Estimated by a model fitted to DFT

- cubic trinickel silicide (100)/trigonal lanthanum oxysulfide (0001) junction: ML-predicted r2SCAN+rVV10 (remark: this method failed a lab check: work of separation) work of separation 1.64 J/m²
- cubic thorium(111)/cubic ScPt3(111) junction: ML-predicted r2SCAN+rVV10 work of separation 3.84 J/m²
- Pm-3m CoAl(110) on P213 PdGa(111): ML-predicted r2SCAN+rVV10 work of separation 3.16 J/m²
- hexagonal cadmium sulfide (10-10)/trigonal neodymium oxysulfide (0001) junction: ML-predicted r2SCAN+rVV10 work of separation 0.91 J/m²
- hexagonal SrAgP(10-10)/orthorhombic dicalcium silicide (001) junction: ML-predicted r2SCAN+rVV10 work of separation 1.04 J/m²
- hexagonal rhenium(10-10)/orthorhombic Bi2MoO6(110) junction: ML-predicted r2SCAN+rVV10 (remark: this method failed a lab check: work of separation) work of separation 1.98 J/m²
- cubic Co2MnSn(100)/orthorhombic Ba3P4(100) junction: ML-predicted r2SCAN+rVV10 (remark: this method failed a lab check: work of separation) work of separation 2.53 J/m²
- hexagonal titanium monoselenide (10-10)/monoclinic tantalum diantimonide (20-1) junction: ML-predicted r2SCAN+rVV10 work of separation 0.7 J/m²